Surrogate-model predictions

According to ML-predicted HSE06, a nearest-neighbor pair of a Br atom occupying an O site and substitutional Al on the Hf sublattice in monoclinic HfO2 in P21/c has a pair binding energy for a Fermi level at mid-gap of 1.7 eV.

According to estimated r2SCAN, Lu(N) diffusing via V(N) in TaN (WC-type) has a migration enthalpy of 4.85 eV.

At the estimated HSE06 level, an extra, interstitial carbon atom next to interstitial hydrogen in monoclinic ZrO2 (remark: shallow levels aren't counted) shows a ε(-1/-3) above the valence band maximum of 4.71 eV.

According to surrogate HSE06, the C_O-In_Al pair in α-Al2O3 has a pair binding energy at total charge +6 of 0.11 eV.